{"compound": "K2NaGd3C6O18", "space_group": "Cm", "method": "ML-r²SCAN", "intensity of the strongest IR band [km/mol]": 5083}
{"compound": "MgSnGe2O6", "space_group": "C2/c", "method": "ML-r²SCAN and HSE06", "intensity of the strongest IR band [km/mol]": 1067}
{"compound": "Ca2CoWO6", "space_group": "P2_1/c", "method": "ML-r²SCAN+U and HSE06", "intensity of the strongest IR band [km/mol]": 1255}
{"compound": "BaAlAsS4", "space_group": "Pnma", "method": "ML-r²SCAN+rVV10 and r²SCAN", "intensity of the strongest IR band [km/mol]": 571}
{"compound": "Mg2B10O17", "space_group": "P-1", "method": "ML-r²SCAN", "intensity of the strongest IR band [km/mol]": 4299}
{"compound": "SrO2", "space_group": "C2/c", "method": "ML-r²SCAN", "intensity of the strongest IR band [km/mol]": 249}
{"compound": "BaCaTi3O8", "space_group": "P-1", "method": "ML-r²SCAN", "intensity of the strongest IR band [km/mol]": 1863}
{"compound": "InGa3N4", "space_group": "P-43m", "method": "ML-r²SCAN", "intensity of the strongest IR band [km/mol]": 5636}